Estimates, from a fitted model

Columns: ML-estimated linear thermal expansion coefficient [10⁻⁶ K⁻¹]; ML-estimated modulus of elasticity [GPa]; ML-estimated formation enthalpy [eV per atom]; ML-estimated Debye temperature [kelvin]; ML-estimated average atomic volume [Å³]
Hf3TiO8 7.0 246 -3.65 470 11.3
Ni0.05Mn14.95Si26 11.2 298 -0.30 730 12.1
TeO 18.3 58 -0.81 220 18.9
CaHfF6 -1.5 65 -4.10 300 18.4
Ga0.02Cu2Ge0.98Se3 9.5 58 -0.30 250 22
Nb2BSe 8.4 256 -0.84 460 14.9
Li0.66Mg0.34 39.7 17.1 -0.04 340 22
SrSnF6 15.5 38.8 -3.28 240 17.2